Estimates for ideal, clean interfaces

compound & functional & remark & work of separation W$_{sep}$ [J m-2] \\
\hline
I4$_{1}$/amd LuVO$_{4}$(110) on P4$_{2}$/mmc PtS(110) & ML-estimated r2SCAN+rVV10 & - & 0.58 \\
Pm$\bar{3}$m BaNbO$_{3}$(111) on Pm$\bar{3}$m SrTl(111) & ML-estimated r2SCAN+rVV10 & - & 1.99 \\
Pbcn Mo$_{2}$C(101) on Fm$\bar{3}$m Rb$_{2}$Te(111) & ML-estimated r2SCAN+rVV10 & this method failed a lab check: work of separation & 0.75 \\
Im$\bar{3}$m Cs(110) on Pm$\bar{3}$m TiIr$_{3}$(110) & ML-estimated r2SCAN+rVV10 & - & 1.15 \\
HfN(001)/Fe(110) interface & ML-estimated r2SCAN+rVV10 & this method has passed no lab check, and failed one on pairs that react & 3.14 \\
Pm$\bar{3}$m YMg(111) on Im$\bar{3}$m W(111) & ML-estimated r2SCAN+rVV10 & - & 3.54 \\
Pnma YCuS$_{2}$(100) on Pmn2$_{1}$ Cu$_{2}$CdSiS$_{4}$(010) & ML-estimated r2SCAN+rVV10 & - & 0.75 \\
Fm-3m Ag(100) on P-62m TaN(10-10) & ML-estimated r2SCAN+rVV10 & - & 2.59 \\
I4/mmm ZrAl$_{3}$(101) on I$\bar{4}$2d AgAlSe$_{2}$(101) & ML-estimated r2SCAN+rVV10 & this method failed a lab check: work of separation & 1.59 \\
Pm$\bar{3}$m YbIn(100) on Im$\bar{3}$m W(100) & ML-estimated r2SCAN+rVV10 & - & 3.48 \\
Pnma IrSi(010) on F$\bar{4}$3m BP(111)B & ML-estimated r2SCAN+rVV10 & this method failed a lab check: work of separation & 2.82 \\
F$\bar{4}$3m CdS(100) on R3m BaTiO$_{3}$(11$\bar{2}$0) & ML-estimated r2SCAN+rVV10 & - & 0.73 \\
R$\bar{3}$m B$_{6}$As(10$\bar{1}$1) on Fm$\bar{3}$m MgO(100) & ML-estimated r2SCAN+rVV10 & - & 0.42 \\
Fd-3m LaPt2(110) on Pm-3n Mo3Ga(110) & ML-estimated r2SCAN+rVV10 & - & 3.93 \\
F$\bar{4}$3m CuBr(100) on R$\bar{3}$m Cs$_{2}$O(10$\bar{1}$4) & ML-estimated r2SCAN+rVV10 & - & 0.91 \\
P6/mmm SrAg$_{5}$(11$\bar{2}$1) on R3c LiNbO$_{3}$(11$\bar{2}$0) & ML-estimated r2SCAN+rVV10 & this method failed a lab check: work of separation & 1.07 \\
P6$_{3}$/mcm Nb$_{5}$N$_{6}$(0001) on Pnma GeS(100) & ML-estimated r2SCAN+rVV10 & this method failed a lab check: work of separation & 1.91 \\
P4/mbm V$_{3}$B$_{2}$(201) on P6/mmm LaGa$_{2}$(10$\bar{1}$1) & ML-estimated r2SCAN+rVV10 & - & 2.77 \\
I4/mmm Bi$_{2}$O$_{2}$Se(103) on I$\bar{4}$2d CuInS$_{2}$(110) & ML-estimated r2SCAN+rVV10 & - & 0.63 \\
R$\bar{3}$m NaTmS$_{2}$(10$\bar{1}$4) on Fd$\bar{3}$m Ge(110) & ML-estimated r2SCAN+rVV10 & - & 0.68 \\
Pm$\bar{3}$m HfRu(110) on Pm$\bar{3}$m TmMg(110) & ML-estimated r2SCAN+rVV10 & - & 3.27 \\
R$\bar{3}$m Y$_{2}$C(0001) on Fdd2 PtF$_{4}$(010) & ML-estimated r2SCAN+rVV10 & this method failed a lab check: work of separation & 7.56 \\
P6$_{3}$/m Nb$_{3}$Se$_{4}$(10$\bar{1}$0) on Pnma Pt$_{2}$Ge$_{3}$(201) & ML-estimated r2SCAN+rVV10 & - & 1.61 \\
I4/mcm Zr2Si(101) on Fm-3m Na2Te(110) & ML-estimated r2SCAN+rVV10 & this method failed a lab check: work of separation & 0.88 \\